Estimates, from a fitted model

For each compound: ML-estimated elastic constant C12 [GPa]; ML-estimated formation enthalpy per atom [eV/atom]; ML-estimated rigidity modulus [gigapascals]; ML-estimated melting point [K]; ML-estimated bulk modulus [GPa]
Eu2Hf2O7, 104, -3.71, 90, 2520, 180